- Y4CuInAl2 [No. 166]: ML-r2SCAN Im ε_inter at ħω = 1.25 eV 25.3
- Mn3Nb6MoW2 [No. 123]: ML-r2SCAN Im ε_inter at ħω = 1.25 eV 41.9
- HfTaMnRu [No. 99]: ML-r2SCAN Im ε_inter at ħω = 1.25 eV 19.6
- Hf4Ru2Li5 [No. 8]: ML-r2SCAN Im ε_inter at ħω = 1.25 eV 28.4
- Ca2Th6Al3GaP12Ir16 [No. 82]: ML-r2SCAN Im ε_inter at ħω = 1.25 eV 16.5
- Ni9Cu2Zn [No. 123]: ML-r2SCAN Im ε_inter at ħω = 1.25 eV 31.4
- Ag3Po [Pmmn]: ML-r2SCAN Im ε_inter at ħω = 1.25 eV 21.5
- TiTa8 [No. 139]: ML-r²SCAN+rVV10 Im ε_inter at ħω = 1.25 eV 13.6
- Rb3InGe [No. 221]: ML-r²SCAN+rVV10 Im ε_inter at ħω = 1.25 eV 8.9
- Mo10Si3Te3 [No. 42]: ML-r2SCAN Im ε_inter at ħω = 1.25 eV 32.5
- Sc2Ag2C [No. 166]: ML-r2SCAN Im ε_inter at ħω = 1.25 eV 25.8
- SrCu2ZnAu [No. 44]: ML-r2SCAN Im ε_inter at ħω = 1.25 eV 25.6
- CuNb2Se6 [No. 12]: ML-r²SCAN+rVV10 Im ε_inter at ħω = 1.25 eV 9.7
- Pd5AsSb [No. 123]: ML-r2SCAN Im ε_inter at ħω = 1.25 eV 22.6
- Pd5Pt [No. 65]: ML-r2SCAN Im ε_inter at ħω = 1.25 eV 34.8
- Hf4PdZn [No. 124]: ML-r2SCAN Im ε_inter at ħω = 1.25 eV 34.8
- Sc5Ge2Co2 [Cmce]: ML-r²SCAN+rVV10 Im ε_inter at ħω = 1.25 eV 27.5
- Mo3Mn [No. 223]: ML-r2SCAN Im ε_inter at ħω = 1.25 eV 61
- La8Ge3NGa4 [R-3m]: ML-r²SCAN+rVV10 Im ε_inter at ħω = 1.25 eV 21.4
- FeCo4Ru [No. 174]: ML-r2SCAN Im ε_inter at ħω = 1.25 eV 41.6
- Nb2Ni8Ga [Immm]: ML-r2SCAN Im ε_inter at ħω = 1.25 eV 41.6
- La2RhGa3 [No. 187]: ML-r2SCAN Im ε_inter at ħω = 1.25 eV 26.9
- As2Pd18RuPb2 [No. 139]: ML-r2SCAN Im ε_inter at ħω = 1.25 eV 44.6
- Ag6ZnAl [No. 41]: ML-r2SCAN Im ε_inter at ħω = 1.25 eV 18.6
- MgNb4Ir5 [No. 123]: ML-r2SCAN Im ε_inter at ħω = 1.25 eV 11.9
- Y8Os3RuAu4C4 [Pm]: ML-r2SCAN Im ε_inter at ħω = 1.25 eV 23.4
- BaMnAgSb2 [No. 139]: ML-r²SCAN+rVV10 Im ε_inter at ħω = 1.25 eV 9.1
- NiPd2Ir [No. 123]: ML-r2SCAN Im ε_inter at ħω = 1.25 eV 51.9
- Ca3Pd4In4 [No. 71]: ML-r2SCAN Im ε_inter at ħω = 1.25 eV 25.5
- Ca2GaBiN [P4/mmm]: ML-r2SCAN Im ε_inter at ħω = 1.25 eV 10.6
- LaCoScAl [R3m]: ML-r2SCAN Im ε_inter at ħω = 1.25 eV 31.5
- Au6Ag5 [No. 12]: ML-r2SCAN Im ε_inter at ħω = 1.25 eV 9.7